Estimates for ideal, clean interfaces

{"compound": "BeSiN₂(100) with a ZnF₂(101) overlayer", "method": "ML-predicted r2SCAN+rVV10", "work per unit area to separate the interface into two free surfaces [J/m2]": 2.76}
{"compound": "RbHoSe₂(101̄1) with a hexagonal La(0001) overlayer", "method": "ML-predicted r2SCAN+rVV10", "remark": "this method failed a lab check: work of separation", "work per unit area to separate the interface into two free surfaces [J/m2]": 1.08}
{"compound": "HfSi₂(010) with a Ti₂GaN(0001) overlayer", "method": "ML-predicted r2SCAN+rVV10", "work per unit area to separate the interface into two free surfaces [J/m2]": 5.24}
{"compound": "Cu(100) with a TiRu(111) overlayer", "method": "ML-predicted r2SCAN+rVV10", "work per unit area to separate the interface into two free surfaces [J/m2]": 3.6}
{"compound": "NdTe(100) with a TiSi₂(010) [Cmcm] overlayer", "method": "ML-predicted r2SCAN+rVV10", "work per unit area to separate the interface into two free surfaces [J/m2]": 1.76}
{"compound": "Fm-3m Ir(111) on Fd-3m Ge(111)", "method": "ML-predicted r2SCAN+rVV10", "remark": "this method failed a lab check: work of separation", "work per unit area to separate the interface into two free surfaces [J/m2]": 3.04}
{"compound": "P-6m2 MoC(11-20) on Pm-3m BaSnO3(100)", "method": "ML-predicted r2SCAN+rVV10", "remark": "this method failed a lab check: work of separation", "work per unit area to separate the interface into two free surfaces [J/m2]": 2.45}
{"compound": "polar orthorhombic hafnia-structured ZrO₂(110) covered by Ba(110)", "method": "ML-predicted r2SCAN+rVV10", "remark": "this method failed a lab check: a work of adhesion's change between two substrates", "reversible work per unit area to separate the interface into two free surfaces [J/m2]": 1.2}
{"compound": "HfRu(100) with a Co₂Si(001) overlayer", "method": "ML-predicted r2SCAN+rVV10", "work per unit area to separate the interface into two free surfaces [J/m2]": 4.78}
{"compound": "Pnma ThS2(011) on F-43m AlAs(110)", "method": "ML-predicted r2SCAN+rVV10", "work per unit area to separate the interface into two free surfaces [J/m2]": 1.07}
{"compound": "P-3m1 Pd3P2S8(0001) on P-3m1 SrZn2P2(0001)", "method": "ML-predicted r2SCAN+rVV10", "work per unit area to separate the interface into two free surfaces [J/m2]": 0.16}
{"compound": "LaSeF(0001) with a BiPO₄(0001) overlayer", "method": "ML-predicted r2SCAN+rVV10", "work per unit area to separate the interface into two free surfaces [J/m2]": 1.36}
{"compound": "Ba₂OTe(001) with a Ba₄Sb₂O(001) overlayer", "method": "ML-predicted r2SCAN+rVV10", "work per unit area to separate the interface into two free surfaces [J/m2]": 0.66}
{"compound": "LaGa₂(0001) with a PdHg(110) overlayer", "method": "ML-predicted r2SCAN+rVV10", "work per unit area to separate the interface into two free surfaces [J/m2]": 2.38}
{"compound": "Pmmn Ag3Sn(001) on I41/amd YPO4(110)", "method": "ML-predicted r2SCAN+rVV10", "remark": "this method failed a lab check: work of separation", "work per unit area to separate the interface into two free surfaces [J/m2]": 0.47}
{"compound": "B₆O(101̄1) with a Tc(101̄0) overlayer", "method": "ML-predicted r2SCAN+rVV10", "remark": "this method failed a lab check: work of separation", "work per unit area to separate the interface into two free surfaces [J/m2]": 3.88}
{"compound": "NaCl(110) covered by Zn(0001)", "method": "ML-predicted r2SCAN+rVV10", "remark": "this method failed a lab check: a work of adhesion's change between two substrates", "reversible work per unit area to separate the interface into two free surfaces [J/m2]": 0.4}
{"compound": "rhombohedral Ga₂O₃(0001) with a CaCd₂As₂(0001) overlayer", "method": "ML-predicted r2SCAN+rVV10", "work per unit area to separate the interface into two free surfaces [J/m2]": 1.05}
{"compound": "Ca₃GeO(110) with a CdCl₂(0001) overlayer", "method": "ML-predicted r2SCAN+rVV10", "work per unit area to separate the interface into two free surfaces [J/m2]": 1}
{"compound": "BaMg₂As₂(101̄1) with a Mo₃B₂(100) overlayer", "method": "ML-predicted r2SCAN+rVV10", "remark": "this method failed a lab check: work of separation", "work per unit area to separate the interface into two free surfaces [J/m2]": 1.61}
{"compound": "CaF₂(110) with a ThO₂(110) overlayer", "method": "ML-predicted r2SCAN+rVV10", "work per unit area to separate the interface into two free surfaces [J/m2]": 1.97}
{"compound": "TiW(100) [bcc (100)] with a ScPd₃(100) overlayer", "method": "ML-predicted r2SCAN+rVV10", "work per unit area to separate the interface into two free surfaces [J/m2]": 4.2}
{"compound": "VB(010) with a CaAg(001) overlayer", "method": "ML-predicted r2SCAN+rVV10", "work per unit area to separate the interface into two free surfaces [J/m2]": 2.19}
{"compound": "SrSn(001) with a TiN(100) overlayer", "method": "ML-predicted r2SCAN+rVV10", "work per unit area to separate the interface into two free surfaces [J/m2]": 0.86}
{"compound": "Zr(0001) with a Mo₂B(101) overlayer", "method": "ML-predicted r2SCAN+rVV10", "work per unit area to separate the interface into two free surfaces [J/m2]": 4.83}
{"compound": "cubic CdS(110) with a Na(110) overlayer", "method": "ML-predicted r2SCAN+rVV10", "remark": "this method failed a lab check: work of separation", "work per unit area to separate the interface into two free surfaces [J/m2]": 0.9}
{"compound": "tetragonal GeO₂(100) with a BaZrO₃(100) overlayer", "method": "ML-predicted r2SCAN+rVV10", "work per unit area to separate the interface into two free surfaces [J/m2]": 0.84}
{"compound": "V₂O₅(001) with a MgAg(110) overlayer", "method": "ML-predicted r2SCAN+rVV10", "remark": "this method failed a lab check: work of separation", "work per unit area to separate the interface into two free surfaces [J/m2]": 2.12}
{"compound": "tetragonal ZrO₂(101) with a TiSi(001) overlayer", "method": "ML-predicted r2SCAN+rVV10", "remark": "this method failed a lab check: work of separation", "work per unit area to separate the interface into two free surfaces [J/m2]": 1.88}
{"compound": "Cu₂O(111) with a ScAl₃C₃(0001) overlayer", "method": "ML-predicted r2SCAN+rVV10", "work per unit area to separate the interface into two free surfaces [J/m2]": 1.9}
{"compound": "N-terminated Ta₂N(112̄1) covered by Sr(111)", "method": "ML-predicted r2SCAN+rVV10", "remark": "this method has passed no lab check, and failed one on pairs that react", "reversible work per unit area to separate the interface into two free surfaces [J/m2]": 1.64}
{"compound": "AgAlTe₂(101) with a LaCu₂(0001) overlayer", "method": "ML-predicted r2SCAN+rVV10", "remark": "this method failed a lab check: work of separation", "work per unit area to separate the interface into two free surfaces [J/m2]": 1.49}